Machine-learning estimates, not calculations

Q: What does ML-predicted r²SCAN+rVV10 give for the Rb$_2$SnCl$_6$ (111) (Fm$\bar{3}$m)/InSe (0001) (R3m) interface?
A: The interfacial work of separation is 0.2 J/m2.

Q: What does ML-predicted r²SCAN+rVV10 give for the HoMg (110) (Pm$\bar{3}$m)/Nb$_2$B$_3$ (010) (Cmcm) interface?
A: The interfacial work of separation is 3.2 J/m2.

Q: What does ML-predicted r²SCAN+rVV10 give for P6/mmm MgB2(10-10) on P63/mcm Mn5Ge3(10-10)?
A: The interfacial work of separation is 2.8 J/m2.

Q: What does ML-predicted r²SCAN+rVV10 give for the V$_8$N (100) (P4$_2$/mnm)/TiN (100) (Fm$\bar{3}$m) interface?
A: The interfacial work of separation is 3.5 J/m2.

Task: estimate the ML-predicted r²SCAN+rVV10 result for the Ti (0001) (P6$_3$/mmc)/RuGe (100) (P2$_1$3) interface (remark: this method failed a lab check: work of separation).
Answer: interfacial work of separation 4.8 J/m2

Q: What does ML-predicted r²SCAN+rVV10 give for P-62m Pt2Ge(10-11) on Cmcm MgTi2O5(001) (remark: this method failed a lab check: work of separation)?
A: The interfacial work of separation is 1 J/m2.

Q: What does ML-predicted r²SCAN+rVV10 give for I-42d CuInS2(110) on I4/mmm Sr2TiO4(001)?
A: The interfacial work of separation is 0.8 J/m2.

Task: estimate the ML-predicted r²SCAN+rVV10 result for the Ti$_5$Al$_2$C$_3$ (0001) (R$\bar{3}$m)/Rh$_2$P (100) (Fm$\bar{3}$m) interface.
Answer: interfacial work of separation 5.6 J/m2

Q: What does ML-predicted r²SCAN+rVV10 give for the Cd (0001) (P6$_3$/mmc)/CoSi$_2$ (111) (Fm$\bar{3}$m) interface?
A: The interfacial work of separation is 1.5 J/m2.

Q: What does ML-predicted r²SCAN+rVV10 give for Cu (111)/Li$_2$O (111) (antifluorite structure) (remark: this method failed a lab check: a work of adhesion's change between two substrates)?
A: The interfacial work of separation is 0.6 J/m2.

Task: estimate the ML-predicted r²SCAN+rVV10 result for Fe (110)/Ti-terminated Ti$_2$AlN (0001) (211 MAX structure) (remark: this method has passed no lab check, and failed one on pairs that react).
Answer: interfacial work of separation 5.2 J/m2

Q: What does ML-predicted r²SCAN+rVV10 give for the ScPd$_3$ (110) (Pm$\bar{3}$m)/BaTiO$_3$ (11$\bar{2}$0) (R3m) interface (remark: this method failed a lab check: work of separation)?
A: The interfacial work of separation is 2 J/m2.

Task: estimate the ML-predicted r²SCAN+rVV10 result for V (110)/VSi$_2$ (11$\bar{2}$1) (C40 structure) (remark: this method has passed no lab check, and failed one on pairs that react).
Answer: interfacial work of separation 4.6 J/m2

Task: estimate the ML-predicted r²SCAN+rVV10 result for the YCrO$_3$ (100) (Pnma)/Au$_2$O$_3$ (010) (Fdd2) interface.
Answer: interfacial work of separation 2.6 J/m2

Task: estimate the ML-predicted r²SCAN+rVV10 result for the AlInP$_2$ (112) (P$\bar{4}$m2) [zincblende (110)]/Ba$_3$As$_{14}$ (010) (P2$_1$/c) interface.
Answer: interfacial work of separation 0.6 J/m2

Q: What does ML-predicted r²SCAN+rVV10 give for Pm-3n Cr3Si(100) on P4/mmm FePd(101)?
A: The interfacial work of separation is 4 J/m2.

Q: What does ML-predicted r²SCAN+rVV10 give for the As$_2$S$_3$ (010) (P2$_1$/c)/Sb$_2$Te$_3$ (0001) (R$\bar{3}$m) interface?
A: The interfacial work of separation is 0.3 J/m2.

Task: estimate the ML-predicted r²SCAN+rVV10 result for F-43m AgI(110) on P31c Si3N4(10-10).
Answer: interfacial work of separation 0.5 J/m2

Q: What does ML-predicted r²SCAN+rVV10 give for the PrMg (100) (Pm$\bar{3}$m)/Ni$_2$B (211) (I4/mcm) interface?
A: The interfacial work of separation is 3.3 J/m2.

Q: What does ML-predicted r²SCAN+rVV10 give for Pca21 ZrO2(100) on Pnma GdGaO3(100)?
A: The interfacial work of separation is 2.2 J/m2.

Task: estimate the ML-predicted r²SCAN+rVV10 result for Cmcm YGe3(001) on P-6m2 NbN(10-11).
Answer: interfacial work of separation 2.9 J/m2

Task: estimate the ML-predicted r²SCAN+rVV10 result for the HoHg (100) (Pm$\bar{3}$m)/YB$_4$ (110) (P4/mbm) interface.
Answer: interfacial work of separation 3.6 J/m2

Q: What does ML-predicted r²SCAN+rVV10 give for P42/nmc HgI2(001) on Fdd2 PdF4(010)?
A: The interfacial work of separation is 0.4 J/m2.

Q: What does ML-predicted r²SCAN+rVV10 give for the LaZn$_5$ (0001) (P6/mmm)/NaCl (110) (Fm$\bar{3}$m) interface (remark: this method failed a lab check: work of separation)?
A: The interfacial work of separation is 0.6 J/m2.